InAs/Al0.125Ga0.875As0.5625Sb0.4375 interface on a (110) GaP0.6875Sb0.3125 substrate
functional: ML-HSE06 + spin-orbit coupling
remark: this method failed a lab check
ΔEv (InAs relative to Al0.125Ga0.875As0.5625Sb0.4375): -0.1 eV

crystalline W3MoN4 on amorphous HfO2 with 4.5 O/nm² between them
functional: ML-r²SCAN
remark: a learned potential made the glass; this method failed a lab check
effective work function: 4.9 eV

K2Ba4In3W2O14 in R-3, (10-14) surface
functional: ML-r²SCAN
work function φ: 2.6 eV

1L-WSi2N4 on a Td-MoTe2 electrode
functional: ML-r2SCAN+rVV10 with HSE06 band edges
remark: this method failed a lab check
Ec − EF at the interface: 1.7 eV

Au5ZnGa in Cmcm, (0 0 1) facet
functional: ML-r²SCAN
work function φ: 4.8 eV

Zn(0001) on a B-terminated VB2(0001) substrate
functional: ML-r2SCAN+rVV10
remark: this method failed a lab check
ideal work of separation (W_sep): 1.8 J/m2

Sc9BiPb2C3 in Cmcm
functional: ML-PBEsol + spin-orbit coupling
bulk resistivity at room temperature: 76 μΩ cm

La2NiIrGa in P4/nmm
functional: ML-r²SCAN
plasma frequency: 2.9 eV

Ca2MgO6 in I4/m
functional: ML-r²SCAN
remark: without LO-TO splitting
top zone-centre optical mode: 934 1/cm

amorphous Ga79P21 oxide
functional: ML-r2SCAN+rVV10
remark: a learned potential made the glass
density (d): 4.4 g/cm³

PuSBr in Pmmn, (0 0 1) facet
functional: ML-r2SCAN+rVV10
ionisation energy: 5.6 eV

Pb7Cr(BBr3)6 in P-1
functional: ML-r2SCAN+U
E_form: -0.7 eV/atom